Surrogate-model predictions for known or invented materials (not calculations)

With ML-r²SCAN, we obtain for Mn2CoZnN (P4/mmm) a formation energy from the elements of -0.27 eV/atom.
With ML-r²SCAN, we obtain for Be2(YO3)Br (Pmma) a CBM effective mass of 0.60 m_e.
Calculations on PrRh2Fe4 (P4_2/mnm) with ML-r²SCAN (remark: 4f levels left out) yield a predicted Eg of 0.00 eV.
With ML-HSE, we obtain for Zn on Ti's site in Ac2ZnTiO6 (P21/c) (remark: further charges may be stable) a (0/−1) defect level above the top of the valence band of 0.59 eV.